compound  theory  remark  result
Cd<sub>0.9375</sub>Mg<sub>0.0625</sub>S<sub>0.5</sub>Te<sub>0.5</sub>/ZnSe<sub>1−x</sub>Te<sub>x</sub> (x = 0.25), pseudomorphic on InP(001)  ML-HSE06 + spin-orbit coupling  this method failed a lab check  conduction band offset of ZnSe<sub>0.75</sub>Te<sub>0.25</sub> with respect to Cd<sub>0.9375</sub>Mg<sub>0.0625</sub>S<sub>0.5</sub>Te<sub>0.5</sub> 0.4 eV
In<sub>x</sub>Ga<sub>1−x</sub>As (x = 0.75)/ZnTe, pseudomorphic on GaSb(001)  ML-HSE06 + spin-orbit coupling  this method failed a lab check  conduction band offset of ZnTe with respect to In<sub>0.75</sub>Ga<sub>0.25</sub>As 1.5 eV
Ge/GaAs0.5625P0.4375 on Zn0.625Cd0.375Se(001)  ML-HSE06 + spin-orbit coupling  this method failed a lab check  conduction band offset of GaAs<sub>0.5625</sub>P<sub>0.4375</sub> with respect to Ge 0.3 eV
AlAs0.8125P0.1875/Al0.0625Ga0.9375As0.375P0.625 on GaP(001)  ML-HSE06 + spin-orbit coupling  this method failed a lab check  conduction band offset of Al<sub>0.0625</sub>Ga<sub>0.9375</sub>As<sub>0.375</sub>P<sub>0.625</sub> with respect to AlAs<sub>0.8125</sub>P<sub>0.1875</sub> 0.5 eV
In<sub>x</sub>Al<sub>1−x</sub>As (x = 0.4375)/In<sub>x</sub>Ga<sub>1−x</sub>As (x = 0.1875), pseudomorphic on AlAs<sub>0.875</sub>Sb<sub>0.125</sub>(001)  ML-HSE06 + spin-orbit coupling  this method failed a lab check  conduction band offset of In<sub>0.1875</sub>Ga<sub>0.8125</sub>As with respect to In<sub>0.4375</sub>Al<sub>0.5625</sub>As -0.4 eV
InAs<sub>1−x</sub>P<sub>x</sub> (x = 0.5625)/ZnS<sub>1−x</sub>Te<sub>x</sub> (x = 0.8125), pseudomorphic on InAs(110)  ML-HSE06 + spin-orbit coupling  this method failed a lab check  conduction band offset of ZnS<sub>0.1875</sub>Te<sub>0.8125</sub> with respect to InAs<sub>0.4375</sub>P<sub>0.5625</sub> 1.0 eV
Al0.875Ga0.125As/In0.0625Al0.6875Ga0.25As0.0625P0.75Sb0.1875 on Ge(001)  ML-HSE06 + spin-orbit coupling  this method failed a lab check  conduction band offset of In<sub>0.0625</sub>Al<sub>0.6875</sub>Ga<sub>0.25</sub>As<sub>0.0625</sub>P<sub>0.75</sub>Sb<sub>0.1875</sub> with respect to Al<sub>0.875</sub>Ga<sub>0.125</sub>As -0.2 eV
AlAs<sub>1−x</sub>P<sub>x</sub> (x = 0.3125)/GaAs<sub>1−x</sub>Sb<sub>x</sub> (x = 0.5), pseudomorphic on InP(001)  ML-HSE06 + spin-orbit coupling  this method failed a lab check  conduction band offset of GaAs<sub>0.5</sub>Sb<sub>0.5</sub> with respect to AlAs<sub>0.6875</sub>P<sub>0.3125</sub> 0.1 eV
Al<sub>0.9375</sub>Ga<sub>0.0625</sub>As<sub>0.125</sub>P<sub>0.875</sub>/Al<sub>x</sub>Ga<sub>1−x</sub>As (x = 0.1875), pseudomorphic on GaAs(001)  ML-HSE06 + spin-orbit coupling  this method failed a lab check  conduction band offset of Al<sub>0.1875</sub>Ga<sub>0.8125</sub>As with respect to Al<sub>0.9375</sub>Ga<sub>0.0625</sub>As<sub>0.125</sub>P<sub>0.875</sub> 0.4 eV
MgS/Al<sub>x</sub>Ga<sub>1−x</sub>P (x = 0.875), pseudomorphic on GaP(001)  ML-HSE06 + spin-orbit coupling  this method failed a lab check  conduction band offset of Al<sub>0.875</sub>Ga<sub>0.125</sub>P with respect to MgS -0.4 eV
GaSb/Al0.4375Ga0.5625As0.0625Sb0.9375 on In0.375Al0.625As(110)  ML-HSE06 + spin-orbit coupling  this method failed a lab check  conduction band offset of Al<sub>0.4375</sub>Ga<sub>0.5625</sub>As<sub>0.0625</sub>Sb<sub>0.9375</sub> with respect to GaSb 0.1 eV
InAs/In0.625Ga0.375As on InAs0.125P0.875(001)  ML-HSE06 + spin-orbit coupling  this method failed a lab check  conduction band offset of In<sub>0.625</sub>Ga<sub>0.375</sub>As with respect to InAs 0.1 eV